Cu2Ga2SiO6(OH)2(102) slab in I-42m / ML-r2SCAN+rVV10 / ionization energy 6.2 eV
YNb3Se6(10-10) slab in P63/mcm / ML-r2SCAN+rVV10 / ionization energy 4.3 eV
CsGaTiO4(31-1) slab in Cm / ML-r2SCAN+D4 / ionization energy 6.0 eV
Hf2N2IBr(001) slab in P21/m / ML-r²SCAN / ionization energy 6.2 eV
C7H6N2S2 in P21/c, (10-1) surface / ML-r2SCAN+rVV10 / ionization energy 5.2 eV
C12H16NiS8 in P1, (100) surface / ML-r²SCAN / ionization energy 4.8 eV
Sr21Sb8Se18(100) slab in Fm-3m / ML-r²SCAN / ionization energy 3.8 eV
GaGeO3 in R-3, (10-11) surface / ML-r²SCAN / ionization energy 7.0 eV
Ag2HgSiTe4(001) slab in I-42m / ML-r²SCAN / ionization energy 4.9 eV
LiIrSe2(10-15) slab in P-3m1 / ML-r2SCAN+rVV10 / ionization energy 4.6 eV
Cu2RuO5 in Cc, (31-1) surface / ML-r2SCAN+rVV10 / ionization energy 6.3 eV
Ag2Sr3Ti4O11(OH)2(102) slab in Fmm2 / ML-r2SCAN+rVV10 / ionization energy 5.0 eV
YScMn2In2O10 in I-4m2, (101) surface / ML-r2SCAN+U / ionization energy 6.2 eV
NaMgZnAlTe4(010) slab in Pc / ML-r²SCAN / ionization energy 5.5 eV
Ba2ScCl7(102) slab in P42/m / ML-r2SCAN+rVV10 / ionization energy 7.3 eV
CaMg7Fe8O20 in Pmm2, (010) surface / ML-r²SCAN / ionization energy 4.9 eV